Estimated by a model fitted to DFT

Task: estimate the ML-estimated r2SCAN+rVV10 result for Pm-3m LaPd3(100) on I4/mcm CuAl2(211).
Answer: work of separation (WoS) 3.75 J m⁻²

Q: What does ML-estimated r2SCAN+rVV10 give for the MgSc₂S₄(110)/GaP(110) interface?
A: The work of separation (WoS) is 0.69 J m⁻².

Task: estimate the ML-estimated r2SCAN+rVV10 result for Co(0001) on SnO2(101) (rutile structure) (remark: this method failed a lab check: a work of adhesion's change between two substrates).
Answer: interfacial cleavage energy 2.33 J m⁻²

Task: estimate the ML-estimated r2SCAN+rVV10 result for Al(001) on WC-ended W2C(110) (ζ-Fe2N structure) (remark: this method has passed no lab check, and failed one on pairs that react).
Answer: interfacial cleavage energy 3.35 J m⁻²

Task: estimate the ML-estimated r2SCAN+rVV10 result for the Zr₅Si₃(10-10)/GaAs(110) interface (remark: this method failed a lab check: work of separation).
Answer: work of separation (WoS) 2.44 J m⁻²

Task: estimate the ML-estimated r2SCAN+rVV10 result for Im-3m Fe(100) on P63/mmc Pt2Si3(0001).
Answer: work of separation (WoS) 3.94 J m⁻²

Task: estimate the ML-estimated r2SCAN+rVV10 result for the YSb(100)/Ni₃Se₂(10-11) interface.
Answer: work of separation (WoS) 1.34 J m⁻²

Q: What does ML-estimated r2SCAN+rVV10 give for P63/mcm Zr5Si3(10-10) on Fm-3m Co(110)?
A: The work of separation (WoS) is 4.23 J m⁻².

Task: estimate the ML-estimated r2SCAN+rVV10 result for the ZrC(100)/Al(100) interface.
Answer: work of separation (WoS) 2.27 J m⁻²

Q: What does ML-estimated r2SCAN+rVV10 give for the RuIn₃(101)/Y₂Ti₂O₇(110) interface?
A: The work of separation (WoS) is 1.12 J m⁻².

Task: estimate the ML-estimated r2SCAN+rVV10 result for Ce(111) on TaB(101) (CrB structure) (remark: this method has passed no lab check, and failed one on pairs that react).
Answer: interfacial cleavage energy 3.54 J m⁻²

Task: estimate the ML-estimated r2SCAN+rVV10 result for the TiGa₃(112)/MgTi₂O₅(110) interface (remark: this method failed a lab check: work of separation).
Answer: work of separation (WoS) 1.33 J m⁻²

Q: What does ML-estimated r2SCAN+rVV10 give for the LiC(011)/PbS(110) interface?
A: The work of separation (WoS) is 0.5 J m⁻².

Task: estimate the ML-estimated r2SCAN+rVV10 result for the Y₃Ge₅(001)/Pd₃Te₂(010) interface.
Answer: work of separation (WoS) 2.1 J m⁻²

Q: What does ML-estimated r2SCAN+rVV10 give for P-3m1 Ti2O(10-10) on P-3m1 Ag2F(01-11)?
A: The work of separation (WoS) is 3.93 J m⁻².

Q: What does ML-estimated r2SCAN+rVV10 give for the MgAu(100)/TaON(11-1) interface (remark: this method failed a lab check: work of separation)?
A: The work of separation (WoS) is 1.85 J m⁻².